# Output of a DFT surrogate for materials that may not exist

Q: What does ML-r2SCAN+rVV10 give for rhombohedral GeInS3 (space group No. 148)?
A: The vibrational Helmholtz free energy at 1000 K is -350 meV atom⁻¹.

Q: What does ML-r2SCAN+rVV10 with HSE06 band edges give for Li on Mg's site in Mg2SSe (space group I-42d) (in the growth that favours it most) (remark: further charges may be stable)?
A: The defect formation energy ΔH_D,q (q = +1, E_F = E_V) is 0.83 eV.

Task: estimate the ML-r²SCAN result for monoclinic Ba2GaO7TbZn2 (space group No. 11).
Answer: K 100 GPa

Q: What does ML-r2SCAN+rVV10 give for Y5Pd4S (space group I4/mmm)?
A: The resistivity–mean free path product (ρλ) is 15.8 ×10⁻¹⁶ Ω m².

Q: What does ML-r²SCAN give for tetragonal Nb12RhSb3Si2V6 (space group No. 119)?
A: The perceptual lightness L* is 80.6.

Task: estimate the ML-r2SCAN+rVV10 with HSE06 band edges result for a CaSc2O4 (100)/KYS2 (0001) stack, coincidence cell 2.
Answer: conduction band offset (CaSc2O4 relative to KYS2) 1.27 eV

Q: What does ML-HSE give for tetragonal CdF8KRbZr (space group No. 82)?
A: The predicted band gap with SOC is 7.54 eV.

Task: estimate the ML-r2SCAN with HSE06 band edges result for N on O's site in BaGeO3 (space group P212121) (in the growth that favours it most) (remark: further charges may be stable).
Answer: defect formation energy ΔH_D,q (q = +2, E_F = E_V) 0.13 eV

Task: estimate the ML-r²SCAN result for Li2CrRhF8 (space group P21).
Answer: energy of the next same-spin conduction band above the lowest conduction band 0.04 eV

Q: What does ML-r²SCAN give for tetragonal HfIr9Mg2 (space group No. 123)?
A: The absorptive part of the interband relative permittivity at 5 eV is 8.5.

Q: What does ML-HSE give for orthorhombic F7PSi (space group No. 31)?
A: The predicted band gap with SOC is 7.70 eV.

Task: estimate the ML-r²SCAN result for monoclinic O3Ti8 (space group No. 12).
Answer: K 171 GPa